Predictions of a model fitted to DFT for materials that may not exist (not first-principles results):

At the ML-r²SCAN+rVV10 level, Ca5Se4O (Immm) (at 300 K) shows a k_L (no isotope scattering) of 6.4 W/m-K. At the ML-r²SCAN+rVV10 level, In5As3S3 (Pmm2) (at 300 K) shows a k_L (no isotope scattering) of 4.3 W/m-K. At the ML-r²SCAN level, Ta2O5 (#74) shows an average lattice thermal conductivity κ_L at 300 K without isotope scattering (Boltzmann transport equation, r2SCAN) of 8.2 W/m-K. According to ML-r²SCAN, CaZrGe2O7 (C2) (at 300 K) has a k_L (no isotope scattering) of 2.09 W/m-K. At the ML-r²SCAN+rVV10 level, LiZnAsO4 (#82) shows an average lattice thermal conductivity κ_L at 300 K without isotope scattering (Boltzmann transport equation, r2SCAN) of 7.8 W/m-K. At the ML-r²SCAN level, PrBO3 (#5) (T/K = 300) shows a k_L (no isotope scattering) of 3.11 W/m-K. At the ML-r²SCAN+rVV10 level, ZnGa2Se4 (#97) (T/K = 300) shows a k_L (no isotope scattering) of 5.9 W/m-K. According to ML-r²SCAN+rVV10, Na8CoNi3O12 (#12) (T/K = 300) has a k_L (no isotope scattering) of 11.0 W/m-K. According to ML-r²SCAN, Ca2YSbO6 (#14) has an average lattice thermal conductivity κ_L at 300 K without isotope scattering (Boltzmann transport equation, r2SCAN) of 4.0 W/m-K. According to ML-r²SCAN, RbHSO4 (#14) (T/K = 300) has a k_L (no isotope scattering) of 0.71 W/m-K. At the ML-r²SCAN+rVV10 level, Zn2SnSiP4 (I-42m) (temperature: 300) shows an average lattice thermal conductivity κ_L at 300 K without isotope scattering (Boltzmann transport equation, r2SCAN) of 34 W/m-K. At the ML-r²SCAN level, Ni2PtS6 (#12) (T/K = 300) shows a k_L (no isotope scattering) of 47 W/m-K.